formula; symmetry; case; functional; remark; result
C21H28F6Se3; P1; -; ML-r²SCAN+rVV10; -; CBM effective mass 5.6 mₑ
BaCoTe3; Pbcm; (230) surface; ML-r²SCAN; -; surface formation energy 0.35 J m-2
Zn4B6O12Se; I-43m; -; ML-r²SCAN; -; optical dielectric constant 3.35
Dy2RhGa3; Cm; -; ML-r²SCAN; 4f levels left out; predicted E_gap 0.00 eV
MnSn2O6; P4_2/mnm; -; ML-r²SCAN+U+rVV10; -; predicted E_gap 1.48 eV
KCrS2; R-3m; at 300 K; ML-r²SCAN; -; monoisotopic lattice thermal conductivity 9.5 W/(m·K)
Ti2GaFeSn2Sb2O16; P2_1/m; neutral vacant Ga site, Ga-rich; ML-r²SCAN; -; defect formation energy 9.50 eV
Rb3FeO3; C2/m; at 300 K; ML-r²SCAN+U; -; monoisotopic lattice thermal conductivity 0.97 W/(m·K)
Sr2Pd2P; Immm; -; ML-PBEsol; -; B0 70 GPa
SrZrxTi1−xO3 (x = 0.5)/La0.5Bi0.5Al0.25Sc0.75O3 heterojunction on a (001) LSAT substrate; -; -; an ML model of a dielectric-dependent hybrid with spin–orbit coupling; this method failed a lab check; barrier height for holes going from SrZr0.5Ti0.5O3 to La0.5Bi0.5Al0.25Sc0.75O3 -1.06 eV
Ba3Ho2Sn3Sb4S18; P2_1/c; -; ML-vdW-DF3-opt2; -; formation enthalpy -1.09 eV per atom
Hf2CS2 (2L); -; -; ML-r²SCAN+rVV10; this method failed a lab check; interfacial work of separation 0.322 J m-2
BiGe; P213; -; ML-r²SCAN; -; bulk resistivity at room temperature 34.5 μΩ cm
HoTl(100)/LuNbO4(110) contact; -; -; ML-r²SCAN+rVV10 with HSE06 band edges; "this method failed a lab check; 4f levels left out"; n-type barrier height 0.50 eV
BeGa2O4; I-4; Be on the Ga site; ML-HSE06; further charges may be stable; acceptor ionization energy (0/-1) 1.02 eV
Ba8Sn4Mo3IrO24; P2_1/m; -; ML-r²SCAN+U; -; formation enthalpy -2.52 eV per atom